Surrogate-model predictions

crystal, functional, work of separation per unit area [J/m2]
orthorhombic BaCu2Se2(001)/hexagonal BeO(11-20) interface, ML-r2SCAN+rVV10, 0.66